Machine-learning estimates, not calculations

Q: What does ML-estimated HSE06 give for Ge on Si's site next to interstitial N in alpha-quartz SiO2 (remark: shallow levels aren't counted)?
A: The (0/-1) level measured from the valence band maximum is 3.74 eV.

Task: estimate the estimated HSE06 result for a vacant Se site paired with a single Ti atom replacing Zn at nearest-neighbour distance in zinc-blende ZnSe (remark: shallow levels aren't counted).
Answer: -1/-2 charge-state transition energy above the VBM 2.32 eV